Machine-learning estimates for materials that may not exist:

* triclinic Y3ScC2S2 (space group No. 2): ML-r2SCANh predicted electronic band gap 0.6 eV